Surrogate-model predictions

Task: estimate the surrogate r2SCAN+rVV10 result for Im-3m Fe(110) on Fm-3m PbS(100) (remark: this method failed a lab check: work of separation).
Answer: work of separation (WoS) 2.2 J/m2

Q: What does surrogate r2SCAN+rVV10 give for monoclinic Nb2O5(100) with a cubic Au(111) overlayer (remark: this method failed a lab check: work of separation)?
A: The work of separation (WoS) is 0.5 J/m2.

Task: estimate the surrogate r2SCAN+rVV10 result for a film of RuAl(110) on IrSi(011) (MnP structure) (remark: this method has passed no lab check, and failed one on pairs that react).
Answer: interfacial cleavage energy 4 J/m2